Estimates, from a fitted model

Columns: ML-estimated coefficient of linear thermal expansion [10⁻⁶ K⁻¹]; ML-estimated formation enthalpy [eV atom⁻¹]
BaCl2O2 = 28.9 -1.50
Co₄SiC₄ = 9.0 0.03
Rb₃FeO₃ = 22.9 -1.64
Co₀.₇₇Mn₀.₂₃O = 12.1 -1.48
HfSe₄Si = 10.7 -1.01
Co₁.₃₄Zn₀.₆₆ = 14.5 -0.05
Sr₆HoCoSe₄S₅ = 13.7 -2.06
AgFeGeO₄ = 7.4 -1.48
SrS₃Mo = 12.2 -1.44
Be₂BSbN₄ = 6.1 -0.69
Bi₁.₆Sb₂.₄Si₃O₁₂ = 7.8 -2.22
Nd0.02Yb0.98VO4 = 5.2 -3.14
MnAl₂ = 15.3 -0.22
Tl₄Pt = 20.7 -0.12
GeRh₂Se₅ = 10.5 -0.49
Te₂Ir₀.₉₃₁₂Pt₀.₀₃₈₈ = 10.8 -0.30
La₈Y₂Se₁₅ = 13.5 -2.23
Nd₁.₆Sr₀.₄NiO₄ = 12.0 -2.90
Co₅Si₃ = 12.0 -0.45
La₀.₆Tm₂.₄Ni₂O₆.₉₅ = 11.2 -2.92
LaS₂H = 13.7 -1.66
Bi₄Si₀.₇₅Ge₂.₂₅O₁₂ = 6.7 -1.77
Ti₃Si₀.₈₃Ge₀.₁₇C₂ = 9.0 -0.90
Al₄SnC₄ = 7.6 -0.09
Ta₀.₉Sc₀.₁Al₃ = 10.9 -0.32
Pm-3n Gd₀.₃Nb₂.₇Sn = 9.0 -0.27
MnAl2H8 = 14.8 -0.06
GaRhO3 = 7.4 -1.57
Fd-3m Cu2MnO4 = 9.5 -1.25
BaCdSi = 14.6 -0.39
KTm(MoO₄)₂ = 15.1 -2.53
Zn3Rh2Ti6O18 = 8.9 -2.58